Please note that all values here are machine-learned estimates of the indicated method's results, not actual calculations or measurements. Some random noise has been added.

For a defect pair in ML MoSe2 with an adsorbed Pd atom next to Bi substituting for Se, the estimated hybrid DFT (HSE06) complex binding energy (sum of the two neutral formation energies minus that of the neutral pair) is about 1.7 eV.
Estimated hybrid DFT (HSE06) pair binding energy (positive means attraction) for neutral pair from neutral constituents for a Mg substitutional on Y complexed with a H interstitial defect (Mg_Y–H_i) in cubic yttrium sesquioxide (Ia-3): about 5.07 eV.
The estimated hybrid DFT (HSE06) functional places the binding energy of the complex (positive means attraction) for neutral pair from neutral constituents for the (Li_{Sn}–Mg_{Sn}) defect complex in tetragonal tin(II) oxide at 0.6 eV.
Estimated association energy (positive = bound) for neutral defects for the P-Te pair (P_Se–Te_Se) in 2H-tungsten(IV) selenide (#194) (estimated hybrid DFT (HSE06)): about 0.30 eV.
The predicted E_b (energy cost of separating the pair) for neutral defects for Auᵢ–Feᵢ in o-hafnium dioxide (Pca2₁), using estimated hybrid DFT (HSE06), is about 3.11 eV.
With the estimated hybrid DFT (HSE06) functional, the binding energy of the complex (isolated defects minus complex) for neutral pair from neutral constituents for gold incorporated on the gallium sublattice paired with the palladium interstitial (Au$_\text{Ga}$–Pd$_\text{i}$) in monoclinic gallium oxide works out to 3.4 eV.
The estimated hybrid DFT (HSE06) number for the pair binding energy for neutral pair from neutral constituents (positive = bound) of Ca on Si's site next to interstitial Pd in 3C-SiC (F-43m) is 3.1 eV.
For the (Naᵢ–Bi_O) defect complex in ZrSiO₄ (I4₁/amd), estimated hybrid DFT (HSE06) gives the pair binding energy (energy cost of separating the pair) for neutral defects as about 3.3 eV.
For a system consisting of the V<sub>O</sub>–V<sub>O</sub> center in C-type Sc<sub>2</sub>O<sub>3</sub>, the estimated hybrid DFT (HSE06) binding energy of the complex (neutral pair from neutral constituents, > 0 is attractive) is -0.67 eV.
Estimated hybrid DFT (HSE06) complex binding energy (neutral defects, positive = bound) for Ca on Si's site next to interstitial Cl in Si2N2O (Cmc21): 2.31 eV.
Density functional theory with estimated hybrid DFT (HSE06) puts the Eb for neutral defects (positive means attraction) for a Ru–N defect pair (Ru_Sr–N_i) in tetragonal TiSrO3 (I4/mcm) at 4.5 eV.
With the estimated hybrid DFT (HSE06) functional, the association energy for neutral defects (positive = bound) for a fluorine–oxygen defect pair (F_i–O_i) in 3C-gallium(III) phosphide works out to 0.8 eV.
Density functional theory with estimated hybrid DFT (HSE06) puts the Eb for neutral defects (positive means attraction) for a Cr–Pt defect pair (Cr(C)–Pt(C)) in carbon (C) (Fd-3m) at about 1.6 eV.
